Rough figures, taken from calculations and perturbed at random.

Checked the approximate DFT-r2SCAN migration barrier ΔEm in all three dimensions (upper limit) for Ag migration by the interstitial mechanism in SiC (P63mc, 4H, charge +1) and got about 1.14 eV.
The migration barrier ΔEm in all three dimensions (upper limit) for migration of the La interstitial in monoclinic HfO2 (+3 charge state) (remark: In r2SCAN a form with the displaced host atom further from the guest, or the host further rearranged, lies up to 0.1 eV below the lowest compact form), according to approximate DFT-r2SCAN, is 2.5 eV.
For migration of the Li interstitial in θ-Al2O3 (+1 charge state), we find the approximate DFT-r2SCAN upper bound on the migration barrier in the (2 0 -1) plane to be 1.02 eV.
When diffusion of O-site Cl via O vacancies in tetragonal SnO (+1 charge state) is treated with approximate DFT-r2SCAN, the migration barrier ΔEm in all three dimensions (upper limit) is about 2.46 eV.
As for diffusion of O-site N via O vacancies in garnet Y3Al5O12 (-1 charge state) (remark: At the highest saddle the closed shell isn't the lowest electronic state), the migration barrier ΔEm in all three dimensions (upper limit) with approximate DFT-r2SCAN comes out at about 4.00 eV.
Question: For migration of the F interstitial in rutile GeO2 (+1 charge state), what is the migration barrier ΔEm in all three dimensions (upper limit) in approximate DFT-r2SCAN? Answer: about 1.43 eV.
In approximate DFT-r2SCAN, the migration barrier ΔEm in all three dimensions (upper limit) associated with S migration by the interstitial mechanism in SiO2 (P3221, α-quartz, charge 0) is 1.38 eV.
Within approximate DFT-r2SCAN, the upper bound on the migration barrier in the (1 0 0) plane for diffusion of O-site Cl via O vacancies in β-Ga2O3 (+3 charge state) (remark: The guest and the vacancy have formal charges of one sign, so they may repel, and be kept together only by the definition) comes to 2.27 eV.
The predicted migration barrier ΔEm in all three dimensions (upper limit) for diffusion of Ta-site Mn via Ta vacancies in WC-type TaN, using approximate DFT-r2SCAN, is 4.3 eV.
System: migration of the Cr interstitial in AlN (+3 charge state, unpaired electrons: 3); functional: approximate DFT-r2SCAN; migration barrier ΔEm in all three dimensions (upper limit): 2.9 eV.
Property: migration barrier ΔEm in all three dimensions (upper limit); system: migration of the Al interstitial in α-quartz SiO2 (+1 charge state); approximate DFT-r2SCAN value: about 2.3 eV.
Result for Mn migration by the interstitial mechanism in Ga2O3 (C2/m, β-phase, charge +2, unpaired electrons: 5), approximate DFT-r2SCAN level, upper bound on the migration barrier in the (2 0 -1) plane: about 1.46 eV.
For a system consisting of migration of the vanadium interstitial in θ-Al2O3 (+3 charge state, unpaired electrons: 2), the approximate DFT-r2SCAN upper bound on the migration barrier in the (1 0 0) plane is 1.57 eV.
The migration barrier ΔEm in all three dimensions (upper limit) obtained with approximate DFT-r2SCAN for migration of the F interstitial in tetragonal SrTiO3 (-1 charge state) is about 1.3 eV.
Density functional theory with approximate DFT-r2SCAN puts the migration barrier ΔEm in all three dimensions (upper limit) for migration of the Ga interstitial in hexagonal La2O3 (+3 charge state) (remark: The lowest form's or the saddle's largest moves, in the smaller cell and then in HSE06, add up to over 0.8 Å, so HSE06's value is less sure) at about 3.02 eV.
For migration of the In interstitial in rutile GeO2 (+3 charge state) (remark: In r2SCAN a form with the displaced host atom further from the guest, or the host further rearranged, lies up to 0.5 eV below the lowest compact form), approximate DFT-r2SCAN gives the migration barrier ΔEm in all three dimensions (upper limit) as 0.84 eV.
Approximate DFT-r2SCAN | migration of the F interstitial in tetragonal SnO (-1 charge state) | migration barrier ΔEm in all three dimensions (upper limit) | about 1.25 eV
Method: approximate DFT-r2SCAN; property: migration barrier ΔEm in all three dimensions (upper limit); structure: Mg migration by the vacancy mechanism in TiO2 (I41/amd, anatase, on Ti's site, paired with a vacancy of Ti, charge -6) (remark: The guest and the vacancy have formal charges of one sign, so they may repel, and be kept together only by the definition); value: 2.0 eV.
